ML estimates for known or invented materials (not simulated directly)

1. intermetallic W5Co (space group Cmc21, no. 36): ML-r2SCAN+rVV10 energy of formation 0.10 eV per atom
2. barium magnesium zinc nitride BaMg4ZnN4 (space group P-31m, no. 162): ML-r²SCAN shear modulus 62 GPa
3. intermetallic Cs8TlAu6(11-23) surface (space group R-3, no. 148): ML-r²SCAN surface energy 0.14 J/m²
4. Ca12YSc3Te16 (space group P1): ML-HSE06 estimated band gap 0.21 eV
5. RbLi2Sb (space group Pmmn), (001) surface, from the bulk band edges: ML-r2SCAN+rVV10 ionization potential 1.72 eV
6. amorphous (ZnO)0.77(TiO2)0.16(WO3)0.07: ML-r2SCAN+rVV10 (remark: a learned potential made the glass) Young's modulus 89 GPa
7. potassium palladium selenide KPd4Se2 (space group Cmmm, no. 65), (151) surface plane: ML-r²SCAN adsorption energy of OOH by r2SCAN 3.62 eV
8. Y3Mo on an Al2O3 substrate: ML-r²SCAN (remark: a learned potential made the glass) unrelaxed work of separation 3.57 J/m²
9. TlSn(HPO4)F (space group Pnma, no. 62): ML-r2SCAN+rVV10 mean electron mass 0.83 electron masses
10. Mo(110) on ZrO2(101) (tetragonal zirconia structure): ML-r2SCAN+rVV10 with HSE06 band edges electron barrier 1.53 eV
11. nickel gallium silicide Ni3GaSi6 (space group R-3m, no. 166), Ga/Si site exchange, charge: 0: ML-r²SCAN energy to exchange two nearby atoms 0.10 eV
12. a-SiO2/a-HfO2 interface with Gd–Mo oxide interlayer (cation ratio 75:25): ML-r²SCAN (remark: a learned potential made the glass; this method failed a lab check; the HfO2 is largely crystalline) threshold shift -0.335 V
13. copper hafnium oxide Cu2HfO3 (space group C2/c, no. 15): ML-HSE06 electronic permittivity 4.71
14. Cu3Tc on a HfO2 substrate, with 4.5 O/nm² at the interface: ML-r²SCAN (remark: a learned potential made the glass) unrelaxed work of separation 2.68 J/m²
15. VNi6Sb (space group P4/mmm): ML-r²SCAN bulk modulus 208 GPa
16. InSb/Ga0.8125Al0.1875Sb heterojunction, strained to InAs (110): ML-HSE06 + spin-orbit coupling (remark: this method failed a lab check) electron barrier from the first layer into the second 0.35 eV
17. Sc(0001) on ThO2(110) (fluorite structure): ML-r2SCAN+rVV10 (remark: this method failed a lab check) work of separation 1.72 J/m²
18. Sc4U4As9N3(11-20) surface (space group R3c, no. 161), from the bulk band edges: ML-HSE06 ionization potential 4.71 eV
19. intermetallic RhPdGa2 (space group Cmcm, no. 63): ML-r²SCAN bulk modulus 173 GPa
20. SrS (100)/YInO3 (10-10): ML-r2SCAN+rVV10 (remark: this method failed a lab check) work of separation 1.01 J/m²
21. Y3ScPoTe5 (space group P-1): ML-r2SCAN+rVV10 (remark: without LO-TO splitting) top optical phonon 203 cm⁻¹
22. RuSbTe (space group P21/c, no. 14), H(i) center, in the growth that favours it most: ML-r2SCAN with HSE06 band edges (remark: further charges may be stable) formation energy with Fermi level in mid gap 1.26 eV
23. strontium gold silicide Sr2AuSi2 (space group C2/m, no. 12), (131) surface plane: ML-r²SCAN surface energy 0.72 J/m²
24. intermetallic La5YIn4 (space group P4/mmm, no. 123): ML-r²SCAN estimated band gap 0.00 eV
25. CdTiO3 (space group P4mm): ML-r²SCAN hole mass 1.32 m_e
26. K3NbTe4 (space group P-1), (021) surface, from the bulk band edges: ML-HSE06 ionization potential 4.65 eV
27. CaZrO3/BiAlO3 heterojunction, strained to SrGeO3 (001): an ML model of a dielectric-dependent hybrid + spin-orbit coupling (remark: this method failed a lab check) electron barrier from the first layer into the second -2.25 eV
28. Ca3AsN (110)/GaAs (110) heterointerface, lattice match 2: ML-r2SCAN+rVV10 with HSE06 band edges valence offset (film less substrate) 0.54 eV
29. zinc manganese molybdenum oxide ZnMn2MoO6 (space group P21, no. 4): ML-r2SCAN+U energy of formation -1.93 eV per atom
30. Cu (111) bonded to PbF2 (110): ML-r2SCAN+rVV10 (remark: this method failed a lab check) work of separation 0.53 J/m²
31. NaSnO(AsO4) (space group C2/c): ML-r2SCAN+rVV10 estimated band gap 3.01 eV
32. BaAl2O4 (0001) contacted by Ni3P (101): ML-r2SCAN+rVV10 with HSE06 band edges (remark: this method failed a lab check) electron barrier 2.20 eV